Crystal; Symmetry; Method; Electron band mass [m_0]
CsSb4O6F; P6/mmm; ML-r²SCAN+rVV10; 0.8
K3Cr2P3S12; P21/c; ML-r²SCAN+rVV10; 16